These calculated values have been blurred a little, so none is exact.

Q: What is the approximate DFT (r2SCAN) intergranular segregation free energy for Nb in Au at 500 K? A: about -0.05 eV.
The short answer is that the approximate DFT (r2SCAN) transfer energy from bulk Si to bulk Ge for aluminum occupying Ge or Si lattice sites at the interface of germanium on (111)-oriented silicon (1.95×10¹⁴/cm²) is -0.69 eV.
This section concerns a-Ti0.50(Si,Ge)0.50/Si0.5Ge0.5 interface model 7 with In_Ge in plane 2 (site 3, first shell of 1 Ge and 3 Si), whose E_seg relative to the bulk in approximate r²SCAN (Ansatz, unrelaxed, spin orbit: False) is about -0.01 eV.
Question: For a germanium–oxygen divacancy in alpha-quartz germania (remark: the host may rearrange around v_Ge–v_O(0); v_Ge–v_O(0) may not be converged; v_Ge–v_O can rearrange into a lower defect), what is the metastable (0/-) acceptor level above the valence band in approximate hybrid DFT (HSE06)? Answer: 3.74 eV.
We consider a defect pair of oxygen at the phosphorus position and oxygen at the phosphorus position in gallium(III) phosphide (GaP) (remark: the host may rearrange around O_P–O_P(0)), for which the approximate DFT (r2SCAN) (0/2-) transition level above the valence band is 1.5 eV.
Next is a vertical CdPSe3/WSe2 heterostructure of monolayers, where approximate r²SCAN+rVV10 with HSE06 band edges puts the conduction band offset of the top layer with respect to the bottom layer at about -0.36 eV.
We consider Ge substituting for Al or Ga at the Al0.5Ga0.5As/GaAs(001) interface (1.56×10¹⁴/cm²), for which the approximate hybrid DFT (HSE06) energy on the Ga site in the first atomic layer of Al0.5Ga0.5As relative to the main interface site is about 0.00 eV.
The approximate DFT (r2SCAN) number for the (4+/2+) transition level above the valence band of a defect pair of copper at the zinc position and sulfur at the oxygen position in zinc(II) oxide (ZnO) (remark: Cu_Zn–S_O(+4) may not be converged; Cu_Zn–S_O can rearrange into a lower defect) is about -0.65 eV.
Evaluating the 3D migration energy Em (upper bound) for Ge migration by the interstitial mechanism in SiC (P63mc, 4H, charge +2) with approximate DFT (r2SCAN) gives about 2.16 eV.
If you need the p-SBH for 3C-SiC(100) contacted by RhGe (remark: this method failed its lab check), approximate r²SCAN with HSE06 band edges gives about 2.03 eV.
Our approximate DFT (r2SCAN) estimate of the maximum saddle-point energy of jumps in which the solute moves for the tantalum–vacancy pair moving on the nickel sublattice in nickel (Ni) is 0.66 eV.
For a system consisting of Sn in place of Ge or Si at the interface of Si0.75Ge0.25 on Si(110) (1.19×10¹⁴ per cm²) (remark: the alloy is an ordered stand-in), the approximate DFT (r2SCAN) substitutional impurity energy in the third atomic plane of silicon, referenced to the principal interface site is -0.01 eV.
